{"compound": "Sr2Te3", "space_group": "C2/m", "method": "ML-r²SCAN", "formation energy [eV per atom]": -1.6}
{"compound": "NaSc3Pt2Se7", "space_group": "P63/mmc", "method": "ML-r²SCAN", "formation energy [eV per atom]": -1.3}
{"compound": "GaNiTe3", "space_group": "Fm-3m", "method": "ML-r²SCAN", "formation energy [eV per atom]": -0.1}
{"compound": "K3La2Bi8Se3O14", "space_group": "P63", "method": "ML-r²SCAN", "formation energy [eV per atom]": -1.6}
{"compound": "Y2Fe2Ni2PdPb6", "space_group": "P2/m", "method": "ML-r²SCAN", "formation energy [eV per atom]": -0.2}
{"compound": "Ni4Mg3Co2", "space_group": "P2/m", "method": "ML-r²SCAN", "formation energy [eV per atom]": -0.1}
{"compound": "Cu3Ru2Au", "space_group": "P4/mmm", "method": "ML-r²SCAN", "formation energy [eV per atom]": 0.1}
{"compound": "Lu2Sc2NiRu", "space_group": "C2/m", "method": "ML-r²SCAN", "formation energy [eV per atom]": -0.4}